Machine-learning estimates for possibly hypothetical materials (not calculations):

We ran ML-r²SCAN on tetragonal InGa3Ir4Rh4N4 (space group I-4m2) and found that its elastic constant (C11) is 402 GPa.